Output of a DFT surrogate for known or invented materials (not simulated directly):

We ran ML-r²SCAN+rVV10 on a P6_3/mmc Ti2AlN(0001)/P4/nmm HfSiS(001) junction (remark: this method failed a lab check) and found that its work of separation is 2.87 J/m².